Task: estimate the ML-r²SCAN result for trigonal WLu₂Ba₃O₉ in No. 164.
Answer: shear modulus 83 GPa

Task: estimate the ML-r²SCAN result for monoclinic CuNi₃ in No. 12.
Answer: shear modulus 90 GPa

Q: What does ML-r²SCAN give for trigonal TiInO₃ in No. 162?
A: The shear modulus is 41.6 GPa.

Task: estimate the ML-r²SCAN result for Ho2FePt9 in P4/mmm.
Answer: shear modulus 81 GPa

Task: estimate the ML-r²SCAN result for tetragonal Ti₂Pt in No. 141.
Answer: shear modulus 69 GPa

Q: What does ML-r²SCAN give for hexagonal LuCaNaH₆ in No. 174?
A: The shear modulus is 35.5 GPa.

Q: What does ML-r2SCAN+rVV10 give for trigonal TeS₂ in No. 154?
A: The shear modulus is 11.0 GPa.

Q: What does ML-r2SCAN+U give for YFeInO4 in P21?
A: The shear modulus is 51 GPa.

Task: estimate the ML-r2SCAN+rVV10 result for monoclinic BiY₄GeTe₂ in No. 10.
Answer: shear modulus 41.3 GPa

Q: What does ML-r2SCAN+rVV10 give for C6H6NBr in P21/m?
A: The shear modulus is 4.88 GPa.

Q: What does ML-r²SCAN give for PbSi3O8 in P3221?
A: The shear modulus is 26.2 GPa.

Q: What does ML-r²SCAN give for orthorhombic ZrCuKSe₃ in No. 63?
A: The shear modulus is 23.1 GPa.

Task: estimate the ML-r2SCAN+U result for monoclinic AlMn₂Ca₁₄Ba₂₁O₃₉ in No. 14.
Answer: shear modulus 43.9 GPa

Task: estimate the ML-r2SCAN+rVV10 result for monoclinic C₁₀H₁₂GeN₁₀O₄S₂ in No. 14.
Answer: shear modulus 6.9 GPa

Task: estimate the ML-r²SCAN result for C14 Os₂Tb.
Answer: shear modulus 46.8 GPa

Q: What does ML-r²SCAN give for triclinic Zn₃PtSrGe in No. 1?
A: The shear modulus is 30.3 GPa.